These calculated values have been blurred a little, so none is exact

Formula  Symmetry  System  Theory  Remark  Result
hexagonal La2O3  P-3m1  V_La defect paired with the Si-on-La substitution at nearest-neighbour distance  approximate HSE06  Si_La–v_La can rearrange into a lower defect  binding energy with the Fermi level at mid-gap 0.49 eV
monoclinic ZrO2  -  substitutional N on the O sublattice next to Nb at a Zr site  approximate HSE06  N_O–Nb_Zr(+5) may not be converged  binding energy for N_O(+4) + Nb_Zr(+1) → N_O–Nb_Zr(+5) -0.31 eV
alpha-Al2O3  R-3c  complex of the C-on-Al substitution and a single C atom replacing Al at nearest-neighbour separation  approximate HSE06  -  reaction energy gain for C_Al(+2) + C_Al(+2) → C_Al–C_Al(+4) 0.59 eV
diamond-cubic Ge  Fd-3m  N_Ge-Sb_Ge complex  approximate HSE06  -  neutral binding energy 1.94 eV
β-Ga2O3  C2/m  Be on Ga's site next to S on O's site  approximate HSE06  -  binding energy for Be_Ga(-1) + S_O(0) → Be_Ga–S_O(-1) 0.41 eV
rutile SnO2  P42/mnm  Sb-on-Sn substitution directly beside a single In atom replacing Sn  approximate HSE06  -  binding energy for all-neutral constituents 3.32 eV
wurtzite GaN  P63mc  C substituting for N and the Cd-on-Ga substitution side by side  approximate HSE06  -  fixed-charge binding energy for C_N(0) + Cd_Ga(-1) → C_N–Cd_Ga(-1) 0.17 eV
zinc-blende AlAs  -  nearest-neighbor pair of tellurium in place of one arsenic atom and a beryllium atom occupying an aluminum site  approximate HSE06  -  binding energy (positive if they attract) (Fermi level at the conduction band's bottom) 0.73 eV
HfZrO4  Pc  complex of lanthanum on the hafnium site and silicon replacing a hafnium atom, an ordered alloy  approximate HSE06  some electrons of La_Hf–Si_Hf(-3) may be the host's own; some electrons of Si_Hf(-2) may be the host's own  charge-conserving binding energy for La_Hf(-1) + Si_Hf(-2) → La_Hf–Si_Hf(-3) -0.35 eV
C-type Y2O3  -  N_O substitutional defect and Ge occupying one Y site on neighbouring sites  approximate HSE06  -  pair binding energy at total charge 0 1.67 eV
4H-SiC  -  Ga at a Si site beside Be on the Si site  approximate HSE06  -  neutral binding energy 0.25 eV
bulk 2H-WS2  -  Mo_W-V_W pair  approximate HSE06  -  complex binding energy with E_F at mid-gap -0.3 eV
alpha-quartz SiO2  P3221  complex of an aluminum atom occupying a silicon site and interstitial lithium  approximate HSE06  -  binding energy (positive if they attract) (Al_Si(0) + Li_i(+1) → Al_Si–Li_i(+1)) 0.2 eV
rutile GeO2  -  N_O-V_O pair  approximate HSE06  -  binding energy (positive if they attract) (N_O(-1) + v_O(+2) → N_O–v_O(+1)) 1.68 eV
Si-I  -  nearest-neighbour configuration of the In_Si substitutional defect and Ga at a site normally held by Si  approximate HSE06  -  binding energy (positive if they attract) (Ga_Si(-1) + In_Si(0) → Ga_Si–In_Si(-1)) 0.24 eV
molybdenite (MoS2)  P63/mmc  C on S's site next to Cl on S's site  approximate HSE06  -  binding energy for C_S(0) + Cl_S(+1) → C_S–Cl_S(+1) 0.09 eV
beta-Si3N4  P63/m  Al at a site normally held by Si directly beside Ti occupying one Si site  approximate HSE06  -  energy lowering upon pairing, Al_Si(-1) + Ti_Si(-1) → Al_Si–Ti_Si(-2) -0.89 eV
crystalline InGaZnO4, with Ga and Zn ordered in rows  -  nearest-neighbour configuration of one N atom in place of a host O atom and Si substituting for Ga  approximate HSE06  -  fixed-charge binding energy (q = 0) 0.59 eV
wurtzite AlN  P63mc  Li_Al substitution next to Y on the Al site  approximate HSE06  the host may rearrange around Li_Al–Y_Al(+1)  binding energy of the pair in charge state +1 1.15 eV
HfO2  Pca21  first-neighbour pair formed by N on the O sublattice and substitutional Ti on the Hf site  approximate HSE06  -  pair binding energy at total charge -2 -0.36 eV
cuprite (Cu2O)  -  Zn occupying one Cu site paired with the H_i defect at nearest-neighbour distance  approximate HSE06  -  fixed-charge binding energy for Zn_Cu(+1) + H_i(+1) → Zn_Cu–H_i(+2) -0.49 eV
zinc-blende GaAs  -  complex of B at a Ga site and B in place of one Ga atom  approximate HSE06  -  binding energy (Fermi level at the conduction band's bottom) -0.19 eV
zinc-blende ZnTe  -  complex of Cl substituting for Te and substitutional N on the Te sublattice  approximate HSE06  -  neutral complex dissociation energy 3 eV
c-BAs  -  C_As substitution beside As replacing a B atom  approximate HSE06  As_B–C_As(0) can rearrange into a lower defect; As_B–C_As can rearrange into a lower defect  pair binding energy at total charge 0 1.43 eV